Learned estimates of DFT results for possibly hypothetical materials (not first-principles results).

NaAg2VO3Te (space group P1, triclinic) by ML-DFT (r2SCAN) → formation energy -1.4 eV per atom
MgY2O4 (space group Fd-3m, cubic), (110)-oriented surface by an ML model of the study of adsorption in HSE06 (starting from r²SCAN's structures) → adsorption energy of F by HSE06 -0.4 eV
La3ThO5N (space group P21/m, monoclinic), (001)-oriented surface, from the bulk band edges by ML-DFT (r2SCAN) → ionization potential 4.1 eV
amorphous Se58Ge27Te9Sb6 by ML-r²SCAN with HSE06's shift (remark: a learned potential made the glass; this method failed a lab check) → estimated Tauc gap 1.4 eV
C10H14O3Se (space group P-1, triclinic) by ML-hybrid DFT (HSE06) → estimated band gap 4.7 eV
ZnIn2GeN4 (space group Pmn21) by ML-r²SCANh → electronic permittivity 6.0
Li4Sn2SeO8 (space group Pnnm, orthorhombic) by ML-DFT (r2SCAN) → shear modulus 53 GPa
ScZrN2 (space group P4/mmm, tetragonal), (111)-oriented surface by ML-DFT (r2SCAN) → adsorption energy of CO by r2SCAN -1.1 eV